Estimated by a model fitted to DFT

| formula | symmetry | case | functional | remark | (1−/0) level relative to the valence band maximum [eV] |
|---|---|---|---|---|---|
| rhombohedral lanthanum aluminate | R-3c | Mn_La–Ta_Al complex | estimated HSE06 | shallow levels aren't counted | 4.68 |